A fitted model's guesses for materials that may not exist (not first-principles results).

Calculations on Hf2InSi3Pt11 (#166) with ML-DFT-r2SCAN yield a 650 nm reflectance of 56 %. Calculations on ScRe4Si2 (P42/mnm) with ML-DFT-r2SCAN yield a 650 nm reflectance of 50 %. With ML-DFT-r2SCAN, we obtain for Ca2Au3CuGe4 (#115) a 650 nm reflectance of 61 %. With ML-DFT-r2SCAN, we obtain for CaRh2Al9 (P6/mmm) a 650 nm reflectance of 58 %. With ML-DFT-r2SCAN, we obtain for Ti4ON3 (#221) a 650 nm reflectance of 89 %. Calculations on HoVC4 (P63/mcm) with ML-DFT-r2SCAN yield a 650 nm reflectance of 51 %. Calculations on Mg3Au2Ga3 (#63) with ML-DFT-r2SCAN yield a 650 nm reflectance of 68 %. Calculations on Zn7In6 (#166) with ML-DFT-r2SCAN yield a 650 nm reflectance of 88 %. With ML-DFT-r2SCAN, we obtain for PdAl4 (#74) a 650 nm reflectance of 71 %. With ML-DFT-r2SCAN, we obtain for BaTa2Si (Pnma) a 650 nm reflectance of 49 %. With ML-DFT-r2SCAN, we obtain for Y2CuZn5 (#63) a 650 nm reflectance of 73 %. With ML-DFT-r2SCAN, we obtain for ThRu2Si2 (#139) a 650 nm reflectance of 45 %. With ML-DFT-r2SCAN, we obtain for LaMg3Sc6Zn10In8 (#139) a 650 nm reflectance of 63 %. With ML-DFT-r2SCAN, we obtain for SnGaAl (#12) a 650 nm reflectance of 85 %. Calculations on ScWSn2 (#194) with ML-DFT-r2SCAN yield a 650 nm reflectance of 49 %. With ML-DFT-r2SCAN, we obtain for Y2AgIn8 (#123) a 650 nm reflectance of 70 %.